Estimated by a model fitted to DFT

Task: estimate the estimated r2SCAN result for interstitially diffusing I carrying total charge +1 in Sc2O3 (Ia-3) (bixbyite).
Answer: migration barrier 1.58 eV

Task: estimate the ML-estimated HSE06 result for the Mn_i-N_i pair in monoclinic ZrO2.
Answer: binding energy for all-neutral constituents 2.18 eV

Task: estimate the ML-HSE06 result for the Li_Zn-Mo_Zn complex in wurtzite ZnO.
Answer: neutral binding energy 2.95 eV

Q: What does estimated r2SCAN give for Lu migration by the vacancy mechanism in Al2O3 (C2/m) (θ-phase, on Al's site, paired with a vacancy of Al, charge -3)?
A: The energy barrier for diffusion (excluding formation) is 2.81 eV.

Q: What does ML-estimated HSE06 give for a single Cu interstitial adjacent to a single Ag atom replacing In in bixbyite In2O3 (Ia-3)?
A: The binding energy (positive if they attract) (Ag_In(-2) + Cu_i(+2) → Ag_In–Cu_i(0)) is 2.39 eV.

Q: What does ML-estimated HSE06 give for interstitial Mn next to interstitial N in 4H-SiC (P63mc)?
A: The binding energy (positive if they attract) (Mn_i(+2) + N_i(0) → Mn_i–N_i(+2)) is 2.16 eV.

Task: estimate the estimated HSE06 result for substitutional W on the Ga sublattice diffusing with a Ga vacancy in the 0 charge state in GaN (wurtzite).
Answer: hopping barrier for long-range diffusion 3 eV

Task: estimate the ML-HSE06 result for a vacancy of Si next to interstitial Cu in diamond cubic Si (Fd-3m) (remark: shallow levels aren't counted).
Answer: E(+1/0) − E_VBM 0.23 eV

Task: estimate the ML-HSE06 result for Mg occupying one Hf site in the first coordination shell of the K-on-Hf substitution in monoclinic HfO2 (remark: shallow levels aren't counted).
Answer: thermodynamic charge transition level (-1/-3) from the valence band 1.67 eV

Q: What does surrogate HSE06 give for C on O's site next to Lu on Si's site in α-quartz SiO2?
A: The binding energy of the pair in charge state -2 is -0.77 eV.

Q: What does surrogate r2SCAN give for C migration by the interstitial mechanism in Y3Al5O12 (Ia-3d) (garnet, charge 0)?
A: The migration enthalpy is 1.7 eV.

Task: estimate the ML-HSE06 result for a nearest-neighbor pair of In at a Sn site and a Be_Sn substitution in alpha-SnO (P4/nmm).
Answer: binding energy (positive if they attract) (Fermi level at the valence band's top) 0.16 eV

Task: estimate the estimated r2SCAN result for Ag migration by the vacancy mechanism in ZnTe (F-43m) (zinc-blende, on Zn's site, paired with a vacancy of Zn, charge -1).
Answer: migration barrier 1.3 eV

Q: What does ML-predicted HSE06 give for F on N's site next to Mo on B's site in cubic BN (remark: shallow levels aren't counted)?
A: The transition level for -2/-3 relative to the VBM is 5.59 eV.

Q: What does estimated HSE06 give for Sc on Mg's site next to interstitial Be in MgO (Fm-3m) (remark: shallow levels aren't counted)?
A: The transition level above valence band (+3/+1) is 4.65 eV.

Q: What does estimated r²SCAN give for vanadium migration by the interstitial mechanism in Cu2O (Pn-3m) (cuprite, charge +3)?
A: The migration barrier is 0.71 eV.